To the reader: each result here is what a machine-learned model estimates the named functional would give, not a calculation or measurement. Some random noise has been added.

For an Y–Sn defect pair (Y_{C}–Sn_{C}) in cubic diamond (carbon), we find the ML-estimated DFT-HSE06 binding energy (positive if they attract) (between neutral defects) to be about 0.2 eV.
Modelling a bromine–tin defect pair (Br_{Se}–Sn_{Zn}) in zinc-blende ZnSe (#216) with ML-estimated DFT-HSE06, one finds that the pairing energy for neutral defects (energy cost of separating the pair) is 1.2 eV.
The ML-estimated DFT-HSE06 value of the binding energy (neutral pair from neutral constituents, positive = bound) for the Si_O–Mn_Sn center in cassiterite (tin(IV) oxide) is about 1.5 eV.
We report the ML-estimated DFT-HSE06 binding energy (positive if they attract) (between neutral defects) for the complex formed by a Bi-for-Si substitution and a vacancy on the C sublattice (Bi_Si–V_C) in zinc-blende SiC as about 3.2 eV.
The entry for a Te–Sr defect pair (Te_O–Sr_Sn) in α-tin monoxide (P4/nmm, No. 129) records the ML-estimated DFT-HSE06 binding energy of the complex (neutral defects, positive if bound) as -0.49 eV.
Q: What is the ML-estimated DFT-HSE06 Eb (energy cost of separating the pair) for neutral defects for the complex formed by nitrogen at the oxygen position and niobium at the cerium position (N(O)–Nb(Ce)) in ceria (CeO2)? A: 2.02 eV.
Note on the Mo-Cr pair (Moᵢ–Cr_Cu) in cubic Cu2 O1 (Pn-3m): pairing energy for neutral pair from neutral constituents (energy released on pairing) with ML-estimated DFT-HSE06 is about 2.14 eV.
The short answer is that the ML-estimated DFT-HSE06 pair binding energy (energy cost of separating the pair) for neutral defects for Mg on Ti's site next to interstitial Ta in rutile TiO2 (P42/mnm) is 5.5 eV.
Here the association energy (energy released on pairing, with all species neutral) for an adsorbed Zn atom paired with an adsorbed C atom at nearest-neighbour distance in 1L MoS₂ is given by ML-estimated DFT-HSE06 as about 2.49 eV.
With the ML-estimated DFT-HSE06 functional, the binding energy for neutral defects (positive if bound) for the N–vacancy complex (N(i)–V(O)) in C-type Sc2O3 works out to about 6.45 eV.
Within the ML-estimated DFT-HSE06 approximation, the complex binding energy (neutral defects, positive = bound) for the (Ga_Al + Bᵢ) complex in 2H-AlN takes the value 1.6 eV.
With ML-estimated DFT-HSE06, the complex binding energy (neutral pair from neutral constituents, isolated defects minus complex) for the complex formed by the vanadium interstitial and a silver dopant on a magnesium site in B1 magnesium monoxide is 5.99 eV.
Within ML-estimated DFT-HSE06, the pair binding energy for neutral defects (isolated defects minus complex) for a nearest-neighbor Si_{Sn}–Li_{i} pair in rutile stannic oxide comes to about 1.1 eV.
